Estimates for ideal, clean interfaces

AgIn5Se8(001) with a Zr(0001) overlayer
functional: estimated r2SCAN+rVV10
remark: this method failed a lab check: work of separation
ideal work of separation (W_sep): 2.65 J/m^2